Neural-network predictions (not simulated directly).

ML-HSE run on NpLuO4 in P4/mmm, (102) face, from the bulk band edges finished: E_vac − E_VBM = 6.73 eV